Surrogate-model predictions

Task: estimate the estimated r²SCAN+rVV10 result for B2 PrMg (100) covered by hexagonal rhenium (0001).
Answer: work of separation 3.1 J/m²

Task: estimate the estimated r²SCAN+rVV10 result for orthorhombic nickel germanide (101) covered by tetragonal dihafnium silicide (101).
Answer: work of separation 3.8 J/m²

Q: What does estimated r²SCAN+rVV10 give for Fm-3m YP(100) on Fm-3m Ar(110) (remark: this method failed a lab check: work of separation)?
A: The work of separation is 0.1 J/m².

Q: What does estimated r²SCAN+rVV10 give for Im-3m Li(100) on P6/mmm ScB2(11-20)?
A: The work of separation is 2.3 J/m².